Estimated by a model fitted to DFT

| compound | theory | remark | result |
|---|---|---|---|
| TiO2-terminated BaTiO$_{3}$(001) covered by Al(001) | ML-r²SCAN+rVV10 | this method failed a lab check: a work of adhesion's change between two substrates | interface separation energy 1.43 J m-2 |
| α-Ga(111) on an orthorhombic PtGe(001) substrate | ML-r²SCAN+rVV10 | - | work of separation per unit area 1.87 J m-2 |
| Td-TaIrTe$_{4}$(001) on a rhombohedral RbNdS$_{2}$(0001) substrate | ML-r²SCAN+rVV10 | this method failed a lab check: work of separation | work of separation per unit area 0.26 J m-2 |
| N-terminated Ta$_{2}$N(11$\bar{2}$1) covered by Sb(0001) | ML-r²SCAN+rVV10 | this method has passed no lab check, and failed one on pairs that react | interface separation energy 0.63 J m-2 |
| L21 Co$_{2}$FeAl(111) on a C15 NdMg$_{2}$(111) substrate | ML-r²SCAN+rVV10 | - | work of separation per unit area 3.11 J m-2 |
| rhombohedral Bi(0001) on a tetragonal AlGaAs$_{2}$(100) [zincblende (110)] substrate | ML-r²SCAN+rVV10 | this method failed a lab check: work of separation | work of separation per unit area 0.43 J m-2 |
| I4/mmm Cs2HgO2(001) on P-3m1 TiS2(0001) | ML-r²SCAN+rVV10 | - | work of separation per unit area 0.36 J m-2 |
| Fm-3m TiN(100) on P63/mmc Tb(10-11) | ML-r²SCAN+rVV10 | - | work of separation per unit area 2.16 J m-2 |
| tetragonal YB$_{4}$(100) on a trigonal Nd$_{2}$O$_{2}$S(0001) substrate | ML-r²SCAN+rVV10 | this method failed a lab check: work of separation | work of separation per unit area 1.84 J m-2 |
| N-terminated tungsten carbide-type TaN(10$\bar{1}$2) covered by Pt$_{3}$Sn(111) | ML-r²SCAN+rVV10 | this method has passed no lab check, and failed one on pairs that react | interface separation energy 2.04 J m-2 |
| L12 NbIr$_{3}$(111) on a cubic HoTl(111) substrate | ML-r²SCAN+rVV10 | - | work of separation per unit area 3.55 J m-2 |
| Fm-3m Pd(111) on Pm-3m Ni3Si(100) | ML-r²SCAN+rVV10 | - | work of separation per unit area 4.76 J m-2 |
| KCl(001) covered by Ag(001) | ML-r²SCAN+rVV10 | this method failed a lab check: a work of adhesion's change between two substrates | interface separation energy 0.36 J m-2 |
| scheelite-type CaZnF$_{4}$(001) on a rhombohedral KPrO$_{2}$(10$\bar{1}$4) substrate | ML-r²SCAN+rVV10 | - | work of separation per unit area 1.01 J m-2 |
| fcc Au(110) on a monoclinic Pd$_{7}$Se$_{2}$(001) substrate | ML-r²SCAN+rVV10 | - | work of separation per unit area 2.31 J m-2 |
| hcp Tl(10$\bar{1}$1) on a hexagonal Hf(0001) substrate | ML-r²SCAN+rVV10 | - | work of separation per unit area 2.19 J m-2 |